Estimated by a model fitted to DFT

Compound  Symmetry  Case  Method  Result
4H-silicon carbide  -  complex formed by a vanadium substitutional on silicon and an arsenic substitutional on carbon  ML-HSE  binding energy E_b (positive if bound) for neutral pair from neutral constituents 2.37 eV
rhombohedral lanthanum aluminate  R-3c, #167  complex formed by a zirconium substitutional on aluminum and an arsenic substitutional on oxygen  ML-estimated HSE  binding energy E_b (positive if bound) for As_O^{0} + Zr_Al^{+} -> (As_O-Zr_Al)^{+} 0.16 eV
zircon (ZrSiO4)  -  complex formed by a sodium interstitial defect and an aluminum substitutional on silicon  surrogate HSE  binding energy E_b (positive if bound) for Al_Si^{0} + Na_i^{+} -> (Al_Si-Na_i)^{+} 0.3 eV
monoclinic ZrO2  P21/c  As on Zr's site next to F on O's site  ML-predicted HSE  binding energy E_b (positive if bound) for neutral pair from neutral constituents 2.65 eV
rutile germanium dioxide  -  complex formed by a scandium substitutional on germanium and a lithium substitutional on germanium  ML-estimated HSE  binding energy E_b (positive if bound) for Li_Ge^{0} + Sc_Ge^{-} -> (Li_Ge-Sc_Ge)^{-} 0.9 eV
monoclinic HfO2  P21/c  W on Hf's site next to interstitial Co  ML-HSE  binding energy E_b (positive if bound) for W_Hf^{0} + Co_i^{+} -> (W_Hf-Co_i)^{+} 0.35 eV
w-aluminum nitride  -  complex formed by a silicon substitutional on nitrogen and an iron substitutional on aluminum  ML-HSE  binding energy E_b (positive if bound) for neutral pair from neutral constituents 1.32 eV
diamond-cubic Ge  Fd-3m  Ga on Ge's site next to Ni on Ge's site  ML-estimated HSE  binding energy E_b (positive if bound) for neutral pair from neutral constituents 0.24 eV
h-boron nitride  -  complex formed by a manganese substitutional on boron and a germanium substitutional on boron  estimated HSE  binding energy E_b (positive if bound) for Ge_B^{+} + Mn_B^{+} -> (Ge_B-Mn_B)^{2+} -0.49 eV
hexagonal La2O3  P-3m1  Zn on La's site next to interstitial Mn  ML-estimated HSE  binding energy E_b (positive if bound) for Zn_La^{-} + Mn_i^{4+} -> (Zn_La-Mn_i)^{3+} 1.87 eV
zinc blende GeSi  -  complex formed by a barium substitutional on germanium and a boron substitutional on germanium, an ordered alloy  surrogate HSE  binding energy E_b (positive if bound) for B_Ge^{-} + Ba_Ge^{+} -> (B_Ge-Ba_Ge)^{0} 0.88 eV
HfZrO4  Pc  Sc on Hf's site next to W on Hf's site, an ordered alloy  surrogate HSE  binding energy E_b (positive if bound) for Sc_Hf^{-} + W_Hf^{0} -> (Sc_Hf-W_Hf)^{-} 0.02 eV
theta-alumina  -  complex formed by a silicon substitutional on aluminum and a silicon substitutional on aluminum  ML-HSE  binding energy E_b (positive if bound) for Si_Al^{+} + Si_Al^{+} -> (Si_Al-Si_Al)^{2+} -0.5 eV
diamond cubic silicon  -  complex formed by a vanadium interstitial defect and substitutional indium  estimated HSE  binding energy E_b (positive if bound) for p-type limit, E_F = E_v 0.98 eV
α-quartz SiO2  P3221  K on Si's site next to interstitial vanadium (V, which isn't a vacancy)  surrogate HSE  binding energy E_b (positive if bound) for K_Si^{2-} + vanadium_i^{+} -> (K_Si-vanadium_i)^{-} 3.95 eV
zinc blende ZnSe  F-43m, #216  complex formed by a scandium substitutional on zinc and a barium substitutional on zinc  ML-estimated HSE  binding energy E_b (positive if bound) for Ba_Zn^{0} + Sc_Zn^{+} -> (Ba_Zn-Sc_Zn)^{+} 0.08 eV